crystal, space group, method, compression modulus [GPa]
Al2V3Pt3W, P4mm, ML-DFT (PBEsol), 224
ThMnSn4, F-43m, ML-r2SCAN meta-GGA, 63